Neural-network predictions for materials that may not exist:

monoclinic CoTl₂Cl₄ [P2₁/m] | ML-r2SCAN+U+rVV10 | average electron effective mass: 16 mₑ
orthorhombic ordered GeS₀.₅Se₀.₅ [Pmc2₁] | ML-r2SCAN+rVV10 | average electron effective mass: 0.4 mₑ
monoclinic MoCe₂Ba₅O₁₁ [C2] | ML-r2SCAN+U | average electron effective mass: 12 mₑ
Mg3GeNb2O9 [P-3m1] | ML-r²SCAN | average electron effective mass: 1.6 mₑ
triclinic HfYSe₂S₂ [P1̄] | ML-r2SCAN+rVV10 | average electron effective mass: 0.7 mₑ
triclinic C₁₆H₁₂N₂NiO₈S₄ [P1̄] | ML-r2SCAN+rVV10 | average electron effective mass: 6 mₑ
monoclinic In₂TlCs₃Cl₆ [C2/m] | ML-r2SCAN+rVV10 | average electron effective mass: 0.6 mₑ
orthorhombic Cs₂S₃ (dicesium trisulfide) [Cmc2₁] | ML-r2SCAN+rVV10 | average electron effective mass: 0.7 mₑ